| compound | space group | functional | imaginary part of the interband dielectric function at 1.5 eV |
|---|---|---|---|
| V$_{5}$Mg$_{2}$B$_{2}$Sb | P4/mbm | ML-r2SCAN meta-GGA | 25.5 |
| Al$_{3}$TiDy$_{2}$ | P4/mmm | ML-r2SCAN meta-GGA | 30.8 |
| In$_{6}$AlLa$_{5}$ | Immm | ML-r2SCAN meta-GGA | 33.7 |
| SnSr$_{2}$Au$_{4}$Sb | Fmmm | ML-r2SCAN meta-GGA | 24.2 |
| PtGa$_{2}$Zn$_{10}$Zr$_{3}$Sr$_{4}$ | P4/mmm | ML-r2SCAN meta-GGA | 21.8 |
| Ga$_{2}$SrAu | Fm-3m | ML-r2SCAN meta-GGA | 28.4 |
| Ti$_{5}$O$_{2}$ | C2/c | ML-r2SCAN meta-GGA | 26.2 |
| VAl12Mg3 | P4/mmm | ML-r2SCAN meta-GGA | 57.1 |